These calculated values have been blurred a little, so none is exact.

The short answer is that the approximate DFT (r2SCAN) migration barrier along [0 0 1] for migration of the Br interstitial in ordered ferroelectric Hf0.5Zr0.5O2 (singly positive) is about 0.9 eV.
The energy barrier for three-dimensional migration for migration of the Sb interstitial in gallium monoarsenide (singly positive), according to approximate DFT (r2SCAN), is 1.1 eV.
If approximate hybrid DFT (HSE06) is used for migration of the S interstitial in zinc-blende boron nitride (net charge 0), the resulting energy barrier for three-dimensional migration is 4.39 eV.
With exchange and correlation described by approximate hybrid DFT (HSE06), the energy barrier for three-dimensional migration for migration of the Co interstitial in rhombohedral lanthanum aluminium oxide (net charge 0, unpaired electrons: 1) is about 1.13 eV.
For the migration energy barrier Em parallel to the (0 0 1) plane for migration of the Zn interstitial in tetragonal tin(II) oxide (doubly positive), the approximate DFT (r2SCAN) value is about 0.61 eV.
Going by approximate hybrid DFT (HSE06), the migration barrier along [1 0 0] for migration of the Cu interstitial in ordered ferroelectric Hf0.5Zr0.5O2 (doubly positive, unpaired electrons: 1) should be 2.2 eV.
For migration of the N interstitial in ordered crystalline indium gallium zinc oxide (triply positive), the migration barrier along [0 1 0] expected from approximate hybrid DFT (HSE06) is 1.29 eV.
In this work, the energy barrier for three-dimensional migration for vacancy-mediated Zr diffusion on the Al sublattice in aluminium arsenide (doubly negative) at the approximate DFT (r2SCAN) level is about 1.8 eV.
Approximate DFT (r2SCAN) predicts the energy barrier for three-dimensional migration for vacancy-mediated N diffusion on the C sublattice in 3C-carborundum (doubly positive, unpaired electrons: 1) to be 4.64 eV.
According to approximate DFT (r2SCAN), the energy barrier for three-dimensional migration for vacancy-mediated Sn diffusion on the Ca sublattice in fluorite-type calcium difluoride (net charge 0) equals about 1.94 eV.
What does approximate hybrid DFT (HSE06) give for the energy barrier for three-dimensional migration of migration of the B interstitial in cadmium(II) telluride (singly positive)? about 1.05 eV.
